Predictions of a model fitted to DFT for possibly hypothetical materials

We ran ML-r2SCAN+rVV10 on Pm-3m ThTe(110) on Ia-3 Sc2O3(100) and found that its shortest nearest-neighbor distance across the interface is 2.1 angstrom.

When Pm-3m CoGa (110) on top of P-4m2 Ga<sub>2</sub>AsP (001) [zincblende (100)] is calculated with ML-r2SCAN+rVV10, the shortest nearest-neighbor distance across the interface is 2.3 angstrom.

When Fm-3m Pt (100) on top of Fm-3m BaTe (100) is calculated with ML-r2SCAN+rVV10, the shortest nearest-neighbor distance across the interface is 2.7 angstrom.

We ran ML-r2SCAN+rVV10 on Pnma LaYO3(110) on P63mc BeO(0001)A and found that its shortest nearest-neighbor distance across the interface is 1.6 angstrom.